Estimated by a model fitted to DFT

ZrO2 in No. 137, antimony interstitial migration, tetragonal, q=+5 | ML-predicted r2SCAN | migration barrier: 2.83 eV